Machine-learning estimates, not calculations

{"compound": "HfZrO4", "space_group": "Pc", "system": "N on O's site next to Zn on Hf's site, an ordered alloy", "method": "estimated HSE06", "binding energy with pair and constituents neutral [eV]": 3.18}
{"compound": "cubic InP", "space_group": "F-43m", "system": "complex of a V_In vacancy and a Cl_i interstitial", "method": "ML-predicted HSE06", "complex binding energy, v_In(-2) + Cl_i(+1) → v_In–Cl_i(-1) [eV]": 2.08}
{"compound": "anatase TiO2", "system": "nearest-neighbor pair of a K_i interstitial and substitutional Al on the Ti sublattice", "method": "ML-estimated HSE06", "binding energy for E_F pinned at mid-gap [eV]": 0.32}
{"compound": "monoclinic HfO2", "system": "F_O substitution next to substitutional Re on the Hf sublattice", "method": "estimated HSE06", "binding energy with the Fermi level at the host's own trapped hole's level [eV]": -2.32}